Machine-learning estimates, not calculations

compound & symmetry & system & method & result \\
\hline
h-BN & - & complex formed by a strontium-on-boron substitution and a nitrogen antisite on the boron site & surrogate HSE06 & complex binding energy (N_B^{×} + Sr_B^{×} -> (N_B-Sr_B)^{×}, > 0 is attractive) 2.67 eV \\
4H-SiC & - & complex formed by a sulfur-on-carbon substitution and a magnesium-on-silicon substitution & surrogate HSE06 & complex binding energy (EF at the VBM, > 0 is attractive) 0.86 eV \\
MgO & - & complex formed by a titanium-on-magnesium substitution and an aluminum-on-magnesium substitution & ML-estimated HSE06 & complex binding energy (Al_Mg^{•} + Ti_Mg^{••} -> (Al_Mg-Ti_Mg)^{•••}, > 0 is attractive) -0.72 eV \\
GaAs & - & complex formed by a selenium-on-arsenic substitution and a calcium-on-gallium substitution & ML-HSE06 & complex binding energy (Ca_Ga′ + Se_As^{•} -> (Ca_Ga-Se_As)^{×}, > 0 is attractive) 0.66 eV \\
GaN & - & complex formed by a cobalt interstitial defect and a gallium vacancy & estimated HSE06 & complex binding energy (V_Ga′′′ + Co_i^{•} -> (V_Ga-Co_i)′′, > 0 is attractive) 3.42 eV \\
InGaZnO4 & No. 10 & complex formed by a niobium-on-indium substitution and a hafnium-on-gallium substitution, atomically ordered alloy & estimated HSE06 & complex binding energy (Hf_Ga^{•} + Nb_In^{••} -> (Hf_Ga-Nb_In)^{•••}, > 0 is attractive) -0.33 eV \\
monoclinic HfO2 & No. 14 & complex formed by a vanadium interstitial defect and a hafnium vacancy & ML-predicted HSE06 & complex binding energy (neutral pair from neutral constituents, > 0 is attractive) 8.69 eV \\
HfZrO4 & No. 7 & complex formed by a tungsten-on-hafnium substitution and a rhenium-on-zirconium substitution, atomically ordered alloy & ML-predicted HSE06 & complex binding energy (Re_Zr′ + W_Hf′ -> (Re_Zr-W_Hf)′′, > 0 is attractive) 0.43 eV \\
monoclinic ZrO2 & No. 14 & complex formed by a copper interstitial defect and a tungsten-on-zirconium substitution & ML-predicted HSE06 & complex binding energy (W_Zr^{×} + Cu_i^{×} -> (W_Zr-Cu_i)^{×}, > 0 is attractive) 0.7 eV \\
bixbyite In2O3 & Ia-3 & interstitial Be next to interstitial Be & ML-predicted HSE06 & complex binding energy (Be_i^{••} + Be_i^{••} + 2 e⁻ -> (Be_i-Be_i)^{••}, > 0 is attractive) -0.53 eV \\
α-quartz SiO2 & - & complex formed by a silicon antisite on the oxygen site and a boron-on-silicon substitution & surrogate HSE06 & complex binding energy (B_Si′ + Si_O^{••} -> (B_Si-Si_O)^{•}, > 0 is attractive) 4.92 eV \\
AlN & - & complex formed by a hydrogen interstitial defect and a cobalt interstitial defect & ML-HSE06 & complex binding energy (Co_i^{•} + H_i^{•} -> (Co_i-H_i)^{••}, > 0 is attractive) -0.14 eV \\
C & No. 227 & boron–vacancy pair & estimated HSE06 & complex binding energy (B_C′ + V_C′ -> (B_C-V_C)′′, > 0 is attractive) 1.28 eV \\
alpha-Al2O3 & R-3c & Ta on Al's site next to a vacancy of Al & surrogate HSE06 & complex binding energy (Ta_Al^{×} + V_Al′′′ -> (Ta_Al-V_Al)′′′, > 0 is attractive) 0.59 eV \\
beta-Ga2O3 & - & complex formed by a tellurium-on-oxygen substitution and a silicon-on-oxygen substitution & ML-HSE06 & complex binding energy (EF at midgap, > 0 is attractive) 0.79 eV \\
anatase TiO2 & I41/amd & C on O's site next to interstitial Ni & estimated HSE06 & complex binding energy (C_O^{•••} + Ni_i^{•} -> (C_O-Ni_i)^{••••}, > 0 is attractive) 0.33 eV \\